{"compound": "Zr", "space_group": "P63/mmc", "system": "isolated Ni solute atom", "method": "ML-DFT (r2SCAN)", "enthalpy of solution from the pure element [eV]": 0.60}
{"compound": "CaCoSi", "space_group": "Pnma", "system": "(101) surface", "method": "an ML model of the study of adsorption in HSE06 (starting from r2SCAN's structures)", "ΔE_ads(OH) at the HSE06 level [eV]": -1.66}
{"compound": "F impurity in Rh at T = 750 K", "method": "ML-DFT (r2SCAN)", "grain boundary segregation free energy [eV]": -1.36}
{"compound": "ScRh3 on top of N-terminated diamond(100)", "method": "ML-r2SCAN with HSE06 band edges", "remark": "this method failed a lab check", "Φ_Bn [eV]": 3.33}
{"compound": "F5 Mg1 Pu1", "space_group": "C2/c", "method": "ML-r2SCAN+U and HSE06", "ε(0)": 8.3}
{"compound": "Ag0.5K0.5TaO3/Ba0.5Pb0.5Hf0.25Ti0.75O3 heterojunction (substrate: SrGeO3(001))", "method": "an ML model of a dielectric-dependent hybrid + SOC", "remark": "this method failed a lab check", "valence band discontinuity ΔE_v (positive if higher in K0.5Ag0.5TaO3) [eV]": -0.60}
{"compound": "amorphous Hf27Sb5Te51Se17", "method": "ML-DFT (r2SCAN)", "remark": "a learned potential made the glass", "static relative permittivity ε_r": 22.2}
{"compound": "Mg1 Sb2 Se4", "space_group": "Pnma", "method": "ML-r2SCAN+rVV10", "formation energy [eV/atom]": -0.60}
{"compound": "O4 Sn1 Ti1", "space_group": "I41md", "system": "H at an interstitial site (H_i), in the growth limit that most favours this defect", "method": "ML-r2SCAN with HSE06 band edges", "remark": "further charges may be stable", "energy of defect formation with the Fermi level at the gap centre [eV]": -0.30}
{"compound": "Ir(001) on Y2O3(110)", "method": "ML-r2SCAN+rVV10", "remark": "this method failed a lab check", "interfacial cleavage energy [J/m²]": 1.94}
{"compound": "BiYO3/BaZr0.25Ti0.75O3 on BiLuO3(001)", "method": "an ML model of a dielectric-dependent hybrid + SOC", "remark": "this method failed a lab check", "conduction band discontinuity ΔE_c (positive if higher in BaZr0.25Ti0.75O3) [eV]": -1.20}
{"compound": "Pt(001) on NiGe(210)", "method": "ML-r2SCAN+rVV10", "remark": "this method failed a lab check", "interfacial cleavage energy [J/m²]": 3.59}